ML estimates for real and hypothetical materials (not first-principles results)

ML-r2SCAN+U run on lithium iron oxide (Li5Fe3O8) [No. 5] finished: spacing between the uppermost valence band and the next one of like spin = 0.188 eV